Approximate values from a learned model for materials that may not exist (not calculations):

Formula; Space group; Case; Functional; Remark; Result
Si25C23; P3m1; -; ML-r2SCAN meta-GGA; -; electron effective mass 0.44 m_e
CoNbF6; P-1; -; ML-HSE06 hybrid DFT; -; electronic permittivity 2.35
(01-15) Cd2ScSbO6 surface; R3; -; ML-r2SCAN meta-GGA; -; ionization potential 6.41 eV
(20-1) Y2CuGe2 surface; C2/m; -; ML-r2SCAN meta-GGA; -; work function 2.91 eV
Zr10AsP; P4/mmm; -; ML-r2SCAN meta-GGA; -; shear modulus 43.3 GPa
MgSbO2Cl; P21/m; at 300 K; ML-r2SCAN meta-GGA; -; isotopically pure lattice thermal conductivity 4.6 W/(m K)
(510) Li4Fe2AlSn2BS10 surface; P222_1; -; ML-r2SCAN meta-GGA; -; surface energy 0.41 J/m2
Li3BaTcN3; R-3; -; ML-r2SCAN meta-GGA; without LO-TO splitting; highest zone-center phonon 818 cm-1
Ba2Zr7O16; R-3; -; ML-HSE06 hybrid DFT; -; static dielectric constant 21.2
In0.75Ga0.25P/Al0.875Ga0.125As0.25Sb0.75 on GaSb(001); -; -; ML-HSE06+SOC; this method failed a lab check; hole barrier from the first layer into the second -0.29 eV
Pd2AuSn; P4/mmm; -; ML-r2SCAN meta-GGA; -; shear modulus 29.7 GPa
Y2Hf12ZrBi2As; C222; -; ML-r2SCAN meta-GGA; -; plasma frequency 2.37 eV
Li3GdS3; P-31m; Pb on Gd's site, in the growth that favours it most; ML-r2SCAN+rVV10 with HSE06 band edges; further charges may be stable; formation energy with Fermi level in mid gap 0.39 eV
(211) CuSbRhSe4 surface; Imma; -; ML-r2SCAN meta-GGA; -; surface energy 0.44 J/m2
Co3Se4; C2/m; neutral Co vacancy, Co-rich; ML-r2SCAN+rVV10; -; formation energy 0.73 eV
Pt(001) on TaN(110) (rock salt structure); -; -; ML-r2SCAN+rVV10; this method failed a lab check; work of separation 4.87 J/m²
(221) Mn3Bi surface; Pm-3n; -; ML-GGA-PBEsol; -; work function 4.06 eV
amorphous Ti/B-doped Al2O3 (10 cation % Ti and 10 cation % B); -; -; ML-r2SCAN+rVV10; a learned potential made the glass; formation energy -3.16 eV/atom
La3YMn3O3(NaO3)4; Pm; -; ML-r2SCAN+U; -; formation energy -2.59 eV/atom
Ga0.375In0.625P–Sn0.0625Ge0.9375 heterointerface, (110) orientation, at the in-plane lattice constant of Al0.875Ga0.125P; -; -; ML-HSE06+SOC; this method failed a lab check; electron barrier from the first layer into the second -0.24 eV
Ir2Si; Pnma; -; ML-r2SCAN meta-GGA; -; resistivity at 300 K 50 μΩ cm
Ba2La4CuGeO10; Cmmm; -; ML-HSE06 hybrid DFT; -; electronic permittivity 4.47
β-Al0.75In0.5Ga0.75O3–β-In0.5Al1.5O3 heterointerface, (001) orientation, at the in-plane lattice constant of β-Al2O3; -; -; an ML model of a dielectric-dependent hybrid+SOC; this method failed a lab check; electron barrier from the first layer into the second 0.85 eV
Sn0.0625Ge0.9375–Ge0.8125Si0.1875 heterointerface, (001) orientation, at the in-plane lattice constant of Si0.71875Ge0.28125; -; -; ML-HSE06+SOC; this method failed a lab check; electron barrier from the first layer into the second -0.03 eV
KNa3In3RhI6Cl4; P2_1/m; -; ML-r2SCAN+rVV10; -; electron effective mass 2.23 m_e
crystalline RuTi on amorphous Al2O3 with 4.5 O/nm² between them; -; -; ML-r2SCAN meta-GGA; a learned potential made the glass; unrelaxed work of separation 3.01 J/m²
amorphous (Nb0.96Ta0.04)2O5; -; -; ML-r2SCAN+rVV10; a learned potential made the glass; formation energy -2.84 eV/atom
amorphous SiO2/HfO2 with an oxide layer of 50% Dy and 50% W; -; -; ML-r2SCAN meta-GGA; "a learned potential made the glass; this method failed a lab check; the HfO2 is largely crystalline"; threshold shift -0.214 V
Bi2O3(−101)/Pt(111) interface; -; -; ML-r2SCAN+rVV10; this method failed a lab check; work of separation 1.10 J/m²
BaTc3N6; P-62m; migration of the N vacancy, path: the easiest; ML-r2SCAN on a learned potential's paths; -; migration barrier 1.51 eV
Pt2CuAl; I4/mmm; (101) surface; ML-r2SCAN+rVV10; -; work function 4.78 eV
P2_1/c Ba3P14(011)/I-42d AgGaS2(101) heterointerface; -; -; ML-r2SCAN+rVV10 with HSE06 band edges; -; valence offset (film less substrate) 0.02 eV